A fitted model's guesses (not simulated directly)

| Compound | Theory | Remark | Result |
|---|---|---|---|
| cubic PrN(100)/rhombohedral FeBO3(0001) stack | ML-r²SCAN+rVV10 with HSE06 band edges | 4f levels left out | barrier height for holes going from PrN to FeBO3 2.40 eV |
| kesterite Cu2ZnGeTe4(001)/cubic MnSe(100) stack | ML-r²SCAN+rVV10 with HSE06 band edges | - | barrier height for holes going from Cu2ZnGeTe4 to MnSe 0.32 eV |
| hexagonal GaN(11-20)/cubic MgSe(100) stack, fit 2 | ML-r²SCAN+rVV10 with HSE06 band edges | - | barrier height for holes going from GaN to MgSe -0.67 eV |
| monoclinic LaTaO4(100)/monoclinic Ga2Se3(010) stack | ML-r²SCAN+rVV10 with HSE06 band edges | - | barrier height for holes going from LaTaO4 to Ga2Se3 -2.78 eV |
| Fm-3m K2O(110) on I41/a CaMoO4(001) | ML-r²SCAN+rVV10 with HSE06 band edges | - | barrier height for holes going from K2O to CaMoO4 3.11 eV |
| orthorhombic GeSe(001)/cubic SrTiO3(100) stack | ML-r²SCAN+rVV10 with HSE06 band edges | - | barrier height for holes going from GeSe to SrTiO3 2.16 eV |
| monoclinic Sr2B2O5(101)/trigonal La2O2S(0001) stack, fit 2 | ML-r²SCAN+rVV10 with HSE06 band edges | - | barrier height for holes going from Sr2B2O5 to La2O2S -1.36 eV |
| R-3 ZnTiO3(0001) on Fd-3m C(110) | ML-r²SCAN+rVV10 with HSE06 band edges | - | barrier height for holes going from ZnTiO3 to C 0.07 eV |
| lorándite TlAsS2(001)/cubic SiGe(110) stack | ML-r²SCAN+rVV10 with HSE06 band edges | - | barrier height for holes going from TlAsS2 to SiGe -1.08 eV |
| Fm-3m KCl(100) on Fm-3m NaH(100) | ML-r²SCAN+rVV10 with HSE06 band edges | - | barrier height for holes going from KCl to NaH -2.39 eV |
| zinc-blende BeTe(100)/monoclinic Cu2GeSe3(010) stack, fit 2 | ML-r²SCAN+rVV10 with HSE06 band edges | - | barrier height for holes going from BeTe to Cu2GeSe3 -0.20 eV |
| orthorhombic LaYO3(110)/rock-salt MgO(100) stack | ML-r²SCAN+rVV10 with HSE06 band edges | - | barrier height for holes going from LaYO3 to MgO 0.31 eV |
| orthorhombic TaVO5(010)/tetragonal BiOCl(001) stack | ML-r²SCAN+rVV10 with HSE06 band edges | - | barrier height for holes going from TaVO5 to BiOCl -0.78 eV |
| orthorhombic PbBr2(001)/cubic CaO(100) stack | ML-r²SCAN+rVV10 with HSE06 band edges | - | barrier height for holes going from PbBr2 to CaO -0.48 eV |
| tetragonal AgAlSe2(110)/rhombohedral LiCoO2(0001) stack | ML-r²SCAN+rVV10 with HSE06 band edges | - | barrier height for holes going from AgAlSe2 to LiCoO2 -0.44 eV |
| monoclinic Lu2SiO5(20-1)/cubic ScN(100) stack | ML-r²SCAN+rVV10 with HSE06 band edges | - | barrier height for holes going from Lu2SiO5 to ScN -3.14 eV |
| tetragonal ZnSiAs2(110)/tetragonal AlInP2(112) [zincblende (110)] stack | ML-r²SCAN+rVV10 with HSE06 band edges | - | barrier height for holes going from ZnSiAs2 to AlInP2 0.56 eV |
| cubic BaO(100)/double perovskite Ca3WO6(001) stack | ML-r²SCAN+rVV10 with HSE06 band edges | - | barrier height for holes going from BaO to Ca3WO6 1.23 eV |
| rhombohedral BiFeO3(11-20)/cubic CdTe(110) stack | ML-r²SCAN+rVV10 with HSE06 band edges | - | barrier height for holes going from BiFeO3 to CdTe -1.62 eV |
| cubic InP(110)/antifluorite Na2Te(110) stack | ML-r²SCAN+rVV10 with HSE06 band edges | - | barrier height for holes going from InP to Na2Te 0.66 eV |
| cubic RbF(100)/cubic Cu3TaSe4(100) stack | ML-r²SCAN+rVV10 with HSE06 band edges | - | barrier height for holes going from RbF to Cu3TaSe4 -2.99 eV |
| β-Mg2V2O7(001)/orthorhombic Ca3AsN(110) stack | ML-r²SCAN+rVV10 with HSE06 band edges | - | barrier height for holes going from Mg2V2O7 to Ca3AsN -3.93 eV |
| orthorhombic GeSe(001)/hexagonal InN(10-10) stack | ML-r²SCAN+rVV10 with HSE06 band edges | - | barrier height for holes going from GeSe to InN 1.09 eV |
| cubic GeTe(110)/rhombohedral LiCoO2(0001) stack | ML-r²SCAN+rVV10 with HSE06 band edges | - | barrier height for holes going from GeTe to LiCoO2 1.41 eV |